Estimated by a model fitted to DFT

PaAs(100) deposited on Nb5Te4(100) | ML-estimated r2SCAN+rVV10 | work of separation (WoS): 0.4 J/m^2
Ta5B6(010) deposited on strontium hydride bromide (001) | ML-estimated r2SCAN+rVV10 (remark: this method failed a lab check: work of separation) | work of separation (WoS): 0.4 J/m^2
Pm(0001) deposited on Cr5B3(112) | ML-estimated r2SCAN+rVV10 | work of separation (WoS): 3.7 J/m^2
chrome carbide (101) deposited on potassium zinc fluoride (110) | ML-estimated r2SCAN+rVV10 (remark: this method failed a lab check: work of separation) | work of separation (WoS): 0.9 J/m^2